Values estimated by a neural network (not first-principles results)

Compound & Theory & Remark & Schottky barrier height for electrons [eV] \\
\hline
rhodium(111)/WSSe monolayer (Se side down) junction & ML-r²SCAN+rVV10 with HSE06 band edges & this method failed a lab check & 1.1 \\
titanium diselenide/gallium(II) sulfide monolayer junction & ML-r²SCAN+rVV10 with HSE06 band edges & this method failed a lab check & 1.9 \\
Ti3C2Cl2/bismuth oxyiodide monolayer junction & ML-r²SCAN+rVV10 with HSE06 band edges & this method failed a lab check & -0.1 \\
monolayer PtSe2 on TiN(100) & ML-r²SCAN+rVV10 with HSE06 band edges & this method failed a lab check & 0.5 \\
1T-TaS2/platinum disulfide monolayer junction & ML-r²SCAN+rVV10 with HSE06 band edges & this method failed a lab check & 1.0 \\
1T-TaS2/platinum ditelluride monolayer junction & ML-r²SCAN+rVV10 with HSE06 band edges & this method failed a lab check & 0.8 \\
copper(111)/tungsten disulfide monolayer junction & ML-r²SCAN+rVV10 with HSE06 band edges & this method failed a lab check & 0.6 \\
monolayer MoSe2 on NiSi2(111) & ML-r²SCAN+rVV10 with HSE06 band edges & this method failed a lab check & 0.7 \\
PdBi2/palladium diselenide monolayer junction & ML-r²SCAN+rVV10 with HSE06 band edges & this method failed a lab check & 0.6 \\
nickel ditelluride/gallium telluride monolayer junction & ML-r²SCAN+rVV10 with HSE06 band edges & this method failed a lab check & 0.9 \\
Ti3C2Cl2/hafnium disulfide monolayer junction & ML-r²SCAN+rVV10 with HSE06 band edges & this method failed a lab check & 0.2 \\
niobium(110)/tin diselenide monolayer junction & ML-r²SCAN+rVV10 with HSE06 band edges & this method failed a lab check & 0.6 \\
aluminum(100)/platinum diselenide monolayer junction & ML-r²SCAN+rVV10 with HSE06 band edges & this method failed a lab check & 0.9 \\
zirconium(0001)/gallium selenide monolayer junction & ML-r²SCAN+rVV10 with HSE06 band edges & this method failed a lab check & 1.6 \\
ruthenium(10-11)/WSSe monolayer (S side down) junction & ML-r²SCAN+rVV10 with HSE06 band edges & this method failed a lab check & 0.7 \\
yttrium(0001)/bismuth telluride monolayer junction & ML-r²SCAN+rVV10 with HSE06 band edges & this method failed a lab check & -0.7 \\
monolayer GaTe on Sb(0001) & ML-r²SCAN+rVV10 with HSE06 band edges & this method failed a lab check & 0.5 \\
platinum(111)/bismuth oxychloride monolayer junction & ML-r²SCAN+rVV10 with HSE06 band edges & this method failed a lab check & 0.5 \\
monolayer MoSi2N4 on TiN(100) & ML-r²SCAN+rVV10 with HSE06 band edges & this method failed a lab check & -0.1 \\
purple plague (111)/tin diselenide monolayer junction & ML-r²SCAN+rVV10 with HSE06 band edges & this method failed a lab check & 0.1 \\
nickel disilicide (110)/α-In2Se3 monolayer (tetrahedral indium down) junction & ML-r²SCAN+rVV10 with HSE06 band edges & this method failed a lab check & 0.6 \\
aluminum(100)/platinum disulfide monolayer junction & ML-r²SCAN+rVV10 with HSE06 band edges & this method failed a lab check & 1.1 \\
monolayer HfSe2 on CoSi2(111) & ML-r²SCAN+rVV10 with HSE06 band edges & this method failed a lab check & 0.3 \\
gold(110)/bismuth oxychloride monolayer junction & ML-r²SCAN+rVV10 with HSE06 band edges & this method failed a lab check & -0.1 \\
scandium(0001)/arsenene monolayer junction & ML-r²SCAN+rVV10 with HSE06 band edges & this method failed a lab check & 1.2 \\
titanium nitride (110)/α-In2Se3 monolayer (tetrahedral indium down) junction & ML-r²SCAN+rVV10 with HSE06 band edges & this method failed a lab check & 0.3 \\
monolayer α-In2Se3 (octahedral In down) on ZrTe2 & ML-r²SCAN+rVV10 with HSE06 band edges & this method failed a lab check & -0.1 \\
nickel disilicide (110)/bismuth oxyiodide monolayer junction & ML-r²SCAN+rVV10 with HSE06 band edges & this method failed a lab check & -0.2 \\
palladium(110)/gallium(II) sulfide monolayer junction & ML-r²SCAN+rVV10 with HSE06 band edges & this method failed a lab check & 1.1 \\
tantalum diselenide/α-In2Se3 monolayer (octahedral indium down) junction & ML-r²SCAN+rVV10 with HSE06 band edges & this method failed a lab check & 0.3 \\
tin(100)/bismuth telluride monolayer junction & ML-r²SCAN+rVV10 with HSE06 band edges & this method failed a lab check & -0.6 \\
titanium diselenide/tin monoxide monolayer junction & ML-r²SCAN+rVV10 with HSE06 band edges & this method failed a lab check & 3.0 \\